the In0.75Ga0.25As0.5625P0.4375/InP heterojunction, pseudomorphic on InP(110) was studied in ML-HSE06+SOC (remark: this method failed a lab check), where its CBO (InP relative to In0.75Ga0.25As0.5625P0.4375) equals 0.20 eV. A single Au ↔ Ti site swap in Au4Ti4C3 (P-6m2) (charge: 0) was studied in ML-DFT-r2SCAN, where its site-exchange energy for two neighboring atoms equals 3.14 eV. U2Li2SiO8F2 (I41/amd) was studied in ML-DFT-r2SCAN, where its total (electronic + ionic) dielectric constant equals 9.7. R-3c Ba3W2O9 (11-23)/Fm-3m TmN (100) was studied in ML-r2SCAN+rVV10 with HSE06 band edges (remark: 4f levels left out), where its VBO (Ba3W2O9 relative to TmN) equals -3.66 eV. La35.1Nb3.5O61.4 glass was studied in ML-r2SCAN with HSE06's shift (remark: a learned potential made the glass; this method failed a lab check), where its estimated Tauc gap equals 4.65 eV. Within ML-r2SCAN with HSE06's shift, Zr29.3Ti2Hf2O66.7 glass (remark: a learned potential made the glass; this method failed a lab check) is found to have an estimated Tauc gap of 4.70 eV. Within ML-DFT-r2SCAN, the (110) surface of KInSe2 (I4/mcm) is found to have an IP of 3.71 eV. Within ML-r2SCAN+U and HSE06, Ba2NbO6 (P1) is found to have a total (electronic + ionic) dielectric constant of 15.3. MnAgF4 (P-1) was studied in ML-r2SCAN+U, where its ΔE_f equals -2.27 eV per atom. Zn2CdO3 (P63mc) was studied in ML-G0W0 with spin-orbit coupling, where its estimated energy gap equals 1.67 eV. the Hg0.25Zn0.5625Cd0.1875Se0.4375Te0.5625/In0.375Al0.625As0.125Sb0.875 heterojunction, pseudomorphic on GaSb(110) was studied in ML-HSE06+SOC (remark: this method failed a lab check), where its VBO (Hg0.25Zn0.5625Cd0.1875Se0.4375Te0.5625 relative to In0.375Al0.625As0.125Sb0.875) equals -0.66 eV. Ru2TaSb (C2) was studied in ML-DFT-r2SCAN, where its ΔE_f equals -0.29 eV per atom. Within ML-DFT-r2SCAN, a (010)-oriented surface of Sn8In4Zn20Na7Te (Cc) is found to have a surface formation energy of 0.59 J m⁻². Within ML-DFT-r2SCAN, Y2Pd4As3Te (P-4m2) is found to have an unscreened plasma frequency of 3.56 eV. Within ML-DFT-HSE06, Mn vacancy in TlMnAs3S6 (P31c) (remark: further charges may be stable) is found to have a transition level ε(0/-) measured from the VBM of 0.62 eV. Within ML-r2SCAN+rVV10, a (11-1)-oriented surface of Ag2B2TeSe3 (C2) is found to have a surface formation energy of 0.37 J m⁻².